{"compound": "Ni(111)–AlF₃(112̄0) (rhombohedral trifluoride structure) interface", "method": "ML-r²SCAN+rVV10 with HSE06 band edges", "Schottky barrier height for electrons [eV]": 1.97}
{"compound": "Pnma Cd2GeAs4(001) on P212121 Ag2SiO3(001)", "method": "ML-r²SCAN+rVV10 with HSE06 band edges", "valence band offset ΔEv (positive if lower in Ag₂SiO₃) [eV]": 1.25}
{"compound": "Zr₂NdLaO₇", "space_group": "No. 2", "method": "ML-HSE06", "remark": "4f levels left out", "predicted Eg [eV]": 5.49}
{"compound": "Sc2Zr10Nd4C7F", "space_group": "R-3m", "method": "ML-PBEsol", "remark": "4f levels left out", "predicted Eg [eV]": 0.00}
{"compound": "Sn₄Cd₁₄GeTe₄Se₁₆", "space_group": "No. 6", "method": "ML-r²SCAN+rVV10", "electron effective mass m* [m_e]": 0.251}
{"compound": "tetragonal BaSrTi₂O₆(110) [perovskite (100)] covered by orthorhombic NbB(001)", "method": "ML-r²SCAN+rVV10 with HSE06 band edges", "remark": "this method failed a lab check", "Schottky barrier height for electrons [eV]": 0.31}
{"compound": "Si(111) contacted by Pd₂B, with Zr segregated at the interface", "method": "ML-r²SCAN with HSE06 band edges", "remark": "this method failed a lab check", "Schottky barrier height for electrons [eV]": 0.47}
{"compound": "monolayer BiOCl on Nb(100)", "method": "ML-r²SCAN+rVV10", "Wad (unrelaxed) [J m-2]": 1.13}
{"compound": "Zn₄PtZr₅", "space_group": "No. 123", "system": "(110) face", "method": "ML-r2SCAN", "surface energy per unit area [J m-2]": 1.72}
{"compound": "TcN on amorphous HfSiO4", "method": "ML-r2SCAN", "remark": "a learned potential made the glass; this method failed a lab check", "Φm,eff [eV]": 4.42}
{"compound": "half-Heusler YNiSb(110)/orthorhombic SrV₂O₆(100)", "method": "ML-r²SCAN+rVV10", "remark": "this method failed a lab check", "work of separation [J m-2]": 1.30}
{"compound": "glassy Sn₀.₀₈Ge₀.₁₁Sb₀.₀₆Se₀.₇₅", "method": "ML-r²SCAN+rVV10", "remark": "a learned potential made the glass", "density [g/cm3]": 4.56}
{"compound": "amorphous SiO2/HfO2 with an oxide layer of 50% Ag and 50% Ba", "method": "ML-r2SCAN", "remark": "a learned potential made the glass; this method failed a lab check; the HfO2 is largely crystalline", "threshold voltage shift ΔVth [V]": -1.222}
{"compound": "a-SiO₂/a-HfO₂ heterostructure with a ternary oxide interlayer of 75 cation% Tl and 25 cation% La", "method": "ML-r2SCAN", "remark": "a learned potential made the glass; this method failed a lab check; the HfO2 is largely crystalline", "threshold voltage shift ΔVth [V]": -1.061}
{"compound": "Au₆Sr₂Si", "space_group": "No. 225", "method": "ML-r2SCAN", "predicted Eg [eV]": 0.00}
{"compound": "glassy silicon barium oxynitride (Ba/(Si+Ba) = 0.06, N/(N+O) = 0.13)", "method": "ML-r²SCAN with HSE06's shift", "remark": "a learned potential made the glass; this method failed a lab check", "predicted Tauc band gap [eV]": 5.98}
{"compound": "Rh₂₈Ga₁₄VAl₈Y₇", "space_group": "No. 8", "method": "ML-r2SCAN", "predicted Eg [eV]": 0.00}
{"compound": "Si₁₆H₁₄Cl₂CuN₄S₂", "space_group": "No. 14", "method": "ML-HSE06", "predicted Eg [eV]": 2.32}
{"compound": "Ag₂Hg(CO₃)₂·3H₂O", "space_group": "No. 14", "method": "ML-r²SCAN+rVV10", "electron effective mass m* [m_e]": 0.68}
{"compound": "Rb2OsW6O15F14", "space_group": "C2/m", "method": "ML-r²SCAN+rVV10", "modulus of rigidity (G) [GPa]": 18.5}
{"compound": "bilayer GaSnS", "method": "ML-r²SCAN+rVV10", "remark": "this method failed a lab check", "work of separation [J m-2]": 0.275}
{"compound": "FeGeS", "space_group": "No. 14", "system": "(010) face, from the bulk band edges", "method": "ML-HSE06", "E_vac − E_VBM [eV]": 5.60}
{"compound": "TaCa₂N₃", "space_group": "No. 12", "system": "Ca-on-Ta antisite defect", "method": "ML-r²SCAN with HSE06 band edges", "remark": "further charges may be stable", "acceptor ionization energy (0/-1) [eV]": 0.00}
{"compound": "Pt3P2", "space_group": "C2/c", "system": "(22-1) surface", "method": "ML-r2SCAN", "work function φ [eV]": 5.17}